Machine-learning estimates for real and hypothetical materials

Within ML-DFT-r2SCAN, Mg3N3Sc [P63/mmc] is found to have an electron band mass of 0.63 m0.